Surrogate-model predictions

surrogate HSE06 hybrid DFT predicts that La$_\text{Hf}$–Ni$_\text{i}$ in o-hafnia (Pca2$_1$, No. 29) (remark: shallow levels aren't counted) has a (+2/+1) double donor level above the valence band of 1.33 eV.